Surrogate-model predictions

When P-6m2 NbN(10-10) on P63/mmc Os(0001) is calculated with ML-r2SCAN+rVV10, the work of separation is 3 J/m².

We ran ML-r2SCAN+rVV10 on tetragonal TiAl₃(001) on orthorhombic Sb₂S₃(100) (remark: this method failed a lab check: work of separation) and found that its work of separation is 2.02 J/m².

We ran ML-r2SCAN+rVV10 on fcc Al(100) on tetragonal ZnGeAs₂(100) (remark: this method failed a lab check: work of separation) and found that its work of separation is 1.29 J/m².

When monoclinic Ni₃Sn₄(001) on pyrite-type CuS₂(100) is calculated with ML-r2SCAN+rVV10, the work of separation is 1.23 J/m².

When fcc Rh(110) on cubic Y₂O₃(110) is calculated with ML-r2SCAN+rVV10 (remark: this method failed a lab check: work of separation), the work of separation is 2.1 J/m².

We ran ML-r2SCAN+rVV10 on a film of Pb(001) on polar orthorhombic hafnia-structured HfO₂(110) (remark: this method failed a lab check: a work of adhesion's change between two substrates) and found that its work of separation is 0.68 J/m².

When B₂₇-TiB(101) on cubic VN(100) is calculated with ML-r2SCAN+rVV10, the work of separation is 3.82 J/m².

We ran ML-r2SCAN+rVV10 on orthorhombic Nb₃B₄(001) on cubic Fe₄N(110) and found that its work of separation is 4.35 J/m².

We ran ML-r2SCAN+rVV10 on L21 Co₂MnAl(100) on cubic ScAs(100) and found that its work of separation is 3.04 J/m².

We ran ML-r2SCAN+rVV10 on tetragonal Sn(100) on cubic NaBr(110) (remark: this method failed a lab check: work of separation) and found that its work of separation is 0.3 J/m².

We ran ML-r2SCAN+rVV10 on fcc Al(110) on orthorhombic PbBi₂S₄(001) (remark: this method failed a lab check: work of separation) and found that its work of separation is 1.11 J/m².

When cubic ZnAl₂O₄(110) on cubic Cu₃TaSe₄(110) is calculated with ML-r2SCAN+rVV10, the work of separation is 1.17 J/m².

When hexagonal Cd(10-10) on fcc Rh(100) is calculated with ML-r2SCAN+rVV10, the work of separation is 3.48 J/m².

We ran ML-r2SCAN+rVV10 on cubic HfRu(100) on monoclinic Sc₂Si₂O₇(010) (remark: this method failed a lab check: work of separation) and found that its work of separation is 1.81 J/m².

When cubic V₃Si(110) on zinc-blende BeTe(110) is calculated with ML-r2SCAN+rVV10 (remark: this method failed a lab check: work of separation), the work of separation is 2.3 J/m².

We ran ML-r2SCAN+rVV10 on orthorhombic SrSn(010) on rhombohedral RbNdSe₂(10-11) (remark: this method failed a lab check: work of separation) and found that its work of separation is 0.45 J/m².

We ran ML-r2SCAN+rVV10 on P42/mnm IrO2(101) on P42/mnm MgF2(100) (remark: this method failed a lab check: work of separation) and found that its work of separation is 1.24 J/m².

We ran ML-r2SCAN+rVV10 on tetragonal NbP(101) on cubic FeRh(110) and found that its work of separation is 3.55 J/m².

When P63/mmc Hf(0001) on Fd-3m Ge(100) is calculated with ML-r2SCAN+rVV10 (remark: this method failed a lab check: work of separation), the work of separation is 3.02 J/m².

When P4/mcc NbTe4(100) on P63mc CdS(11-20) is calculated with ML-r2SCAN+rVV10 (remark: this method failed a lab check: work of separation), the work of separation is 0.43 J/m².

When Pa-3 PdSb2(100) on Im-3m Mo(110) is calculated with ML-r2SCAN+rVV10, the work of separation is 2.63 J/m².

We ran ML-r2SCAN+rVV10 on monoclinic MoO₂(010) on hexagonal HfB₂(0001) and found that its work of separation is 4.33 J/m².

We ran ML-r2SCAN+rVV10 on tetragonal Cr₅B₃(101) on cubic GaP(110) (remark: this method failed a lab check: work of separation) and found that its work of separation is 2.94 J/m².

We ran ML-r2SCAN+rVV10 on orthorhombic Pd₇Se₄(110) on trigonal TiSe₂(0001) and found that its work of separation is 0.87 J/m².